Approximate values from a learned model for real and hypothetical materials (not simulated directly):

With ML-r2SCAN+rVV10, we obtain for Ba6Ca3Bi3Sb5P16 (Pmc2_1, no. 26) (remark: without LO-TO splitting) an ω_max(Γ) of 405 cm-1.
Calculations on BiCuPdS3 (P2_12_12_1, no. 19) with ML-r2SCAN, quasi-harmonic to first order yield an αV/3 at room temperature (r2SCAN) of 10.4 ppm/K.
Calculations on SrPbMgMoO6 (I-4, no. 82) with ML-DFT-r2SCAN yield a mean linear CTE at room temperature of 12.7 ppm/K.
Calculations on In8Fe12IrRu3 (R-3m, no. 166) with ML-r2SCAN, quasi-harmonic to first order yield an αV/3 at room temperature (r2SCAN) of 12.6 ppm/K.